Surrogate-model predictions

compound & space group & case & method & remark & result \\
\hline
HfZrO4 & Pc & Hf_Zr substitutional defect immediately neighbouring Cd substituting for Zr, an ordered alloy & surrogate HSE06 & shallow levels aren't counted & -2/-4 level, VBM-referenced 5.56 eV \\
cubic BN & - & Mn atom at an interstitial site beside C on the N site & ML-HSE06 & shallow levels aren't counted & ε(0/-1) referenced to the valence band edge 5.29 eV \\
silicon & - & interstitial Cu directly beside a single Cr interstitial & ML-estimated HSE06 & shallow levels aren't counted & +1/0 ionization level above the VBM 1.07 eV \\
polar orthorhombic HfO2 & Pca21 & nearest-neighbor pair of Ti on the Hf site and S replacing an O atom & surrogate HSE06 & shallow levels aren't counted & +6/+4 thermodynamic level (from VBM) 0.93 eV \\